Estimated by a model fitted to DFT

zinc-blende GaP (F-43m), As on Ga's site next to a vacancy of P by ML-HSE06 -> binding energy with the Fermi level at the conduction band's bottom 1.58 eV
wurtzite AlN, W occupying one Al site directly beside the N vacancy by ML-HSE06 -> energy lowering upon pairing, W_Al(+1) + v_N(+1) → W_Al–v_N(+2) 0.55 eV